# Properties predicted by machine learning for possibly hypothetical materials

We ran ML-r2SCAN+rVV10 with HSE06 band edges on V_C in monoclinic C13H13ClN2O2 in P21 (remark: further charges may be stable) and found that its trap level Et − Ev (0/-) is 3.64 eV.
We ran ML-r2SCAN with HSE06 band edges on Cu_Mg in orthorhombic Ca4MgSi2N6 in Fddd (remark: further charges may be stable) and found that its trap level Et − Ev (0/-) is 1.78 eV.
When Ti_Al in monoclinic Ca3Al2P4 in C2/c is calculated with ML-r2SCAN with HSE06 band edges (remark: further charges may be stable), the trap level Et − Ev (0/-) is 1.64 eV.
When V_Mg in triclinic Ag14Mg2Se9 in P-1 is calculated with ML-r2SCAN+rVV10 with HSE06 band edges (remark: further charges may be stable), the trap level Et − Ev (0/-) is 0.06 eV.